Machine-learning estimates, not calculations

P-3m1 TiSe2(0001) on C2/m In2Si2O7(110) was studied in surrogate r2SCAN+rVV10 (remark: this method failed a lab check: work of separation), where its interface separation energy equals 0.32 J m⁻².
TaC(100) [Fm-3m] grown on Yb(100) [Fm-3m] was studied in surrogate r2SCAN+rVV10, where its interface separation energy equals 2.01 J m⁻².
PtSi(101) [Pnma] grown on IrGe(011) [Pnma] was studied in surrogate r2SCAN+rVV10, where its interface separation energy equals 2.5 J m⁻².
ZnP2(001) [P43212] grown on MgCN2(01-12) [R-3m] was studied in surrogate r2SCAN+rVV10, where its interface separation energy equals 0.75 J m⁻².